Machine-learning estimates for materials that may not exist (not calculations)

SrAsSe$_3$ in P1 by ML-r2SCAN+rVV10 => estimated direct band gap deformation potential ∂E$_g$,dir/∂ln V 1.86 eV
CaVSbO$_6$ in P$\bar{3}$1c by ML-r²SCAN => hydrostatic pressure coefficient of the energy gap 6 meV/GPa
Nb$_7$C$_2$ in Cmc2$_1$ by ML-r²SCAN => reflectance (λ = 550 nm) 56.4 %
AuCo$_2$ in P6$_3$/mcm by ML-r²SCAN => elastic stiffness constant C$_{33}$ 268 GPa
Ti$_6$Nb$_2$RhO$_{16}$ in P$\bar{6}$ by ML-r²SCAN => magnetic moment per atom 0.012 μB/atom
Ca$_2$ZnF$_6$ in Pnnm, temp. 300 K by ML-r²SCAN => phonon thermal conductivity for a grain size of 100 nm 2.19 W/(m·K)
NaSr$_2$MnN$_4$ in P2$_1$/m by ML-r²SCAN => elastic stiffness constant C$_{13}$ 47 GPa
Au$_3$Y$_2$Co$_6$ in R$\bar{3}$m by ML-r2SCAN+rVV10 => E-modulus 114 GPa
Sc$_2$AlCrO$_6$ in R3 by ML-r2SCAN+U => amorphous limit of the lattice thermal conductivity 2.23 W/(m·K)
Hf$_7$Al$_3$ in R3m by ML-r²SCAN => universal anisotropy index A^U 0.32
La$_2$Pt$_4$GaSn$_3$ in P$\bar{4}$m2 by ML-r²SCAN => unscreened plasma energy (minimum over polarisation directions) 2.72 eV
CrC$_4$N$_6$ in Pnnm by ML-r²SCAN => m$_h$* along c 3.5 m0